{"compound": "trigonal Ba₃Ta₂O₈", "space_group": "P3", "method": "ML-DFT (r2SCAN)", "electron effective mass [m₀]": 0.7}
{"compound": "monoclinic CrS₃", "space_group": "Cc", "method": "ML-HSE06 with spin-orbit coupling where it matters, over all directions", "electron effective mass [m₀]": 1.7}
{"compound": "LaErSiO5", "space_group": "P21/c", "method": "ML-r2SCAN+U", "electron effective mass [m₀]": 3}
{"compound": "AgPtSbS3", "space_group": "P212121", "method": "ML-DFT (r2SCAN)", "electron effective mass [m₀]": 0.8}
{"compound": "monoclinic CsAgHfTe₃", "space_group": "P2₁/m", "method": "ML-r2SCAN+rVV10", "electron effective mass [m₀]": 0.6}
{"compound": "tetragonal FrReO₄", "space_group": "I4₁/a", "method": "ML-DFT (r2SCAN)", "electron effective mass [m₀]": 3}
{"compound": "monoclinic H₃₃C₃₀N₂Cl₉O₆", "space_group": "P2₁/c", "method": "ML-r2SCAN+rVV10", "electron effective mass [m₀]": 12}
{"compound": "orthorhombic Hf₃Ti₂TeO₁₂", "space_group": "Pbam", "method": "ML-DFT (r2SCAN)", "electron effective mass [m₀]": 3}
{"compound": "monoclinic YGa₃N₄", "space_group": "Cm", "method": "ML-r2SCAN+rVV10", "electron effective mass [m₀]": 0.24}
{"compound": "monoclinic KLiGeS₂", "space_group": "C2/m", "method": "ML-r2SCAN+rVV10", "electron effective mass [m₀]": 0.5}
{"compound": "orthorhombic Tl₂B₂Se₅", "space_group": "Cmcm", "method": "ML-r2SCAN+rVV10", "electron effective mass [m₀]": 0.7}
{"compound": "tetragonal RbCs₂VSe₄", "space_group": "I4̄2m", "method": "ML-r2SCAN+rVV10", "electron effective mass [m₀]": 1.7}